Learned estimates of DFT results for known or invented materials (not first-principles results)

Calculations on amorphous Si84Ta12La4 oxide with ML-r2SCAN+rVV10 (remark: a learned potential made the glass) yield a density (d) of 3.02 g/cm^3.

Calculations on non-crystalline Te<sub>0.53</sub>Si<sub>0.25</sub>Ta<sub>0.22</sub>O<sub>2.11</sub> with ML-r2SCAN+rVV10 (remark: a learned potential made the glass) yield a density (d) of 5.29 g/cm^3.

With ML-r²SCAN, we obtain for amorphous Mo53W23Mg24 (remark: a learned potential made the glass) a density (d) of 9.62 g/cm^3.

With ML-r2SCAN+rVV10, we obtain for amorphous Si64Al21Mg15 oxide (remark: a learned potential made the glass) a density (d) of 2.49 g/cm^3.

Calculations on non-crystalline Ga<sub>0.6</sub>Si<sub>0.28</sub>Ge<sub>0.12</sub>O<sub>1.7</sub> with ML-r2SCAN+rVV10 (remark: a learned potential made the glass) yield a density (d) of 4.05 g/cm^3.

Calculations on non-crystalline As<sub>0.52</sub>Sb<sub>0.05</sub>P<sub>0.08</sub>S<sub>0.35</sub> with ML-r2SCAN+rVV10 (remark: a learned potential made the glass) yield a density (d) of 3.77 g/cm^3.

With ML-r2SCAN+rVV10, we obtain for amorphous Ga61Si23B16 oxide (remark: a learned potential made the glass) a density (d) of 3.87 g/cm^3.

Calculations on non-crystalline aluminum scandium oxynitride (Sc/(Al+Sc) = 0.32, N/(N+O) = 0.27) with ML-r2SCAN+rVV10 (remark: a learned potential made the glass) yield a density (d) of 3.33 g/cm^3.